Compound, Space group, Case, Functional, Ionization potential (IP) [eV]
MgSiN2, I-42d, (110) surface, ML-r2SCAN, 5.59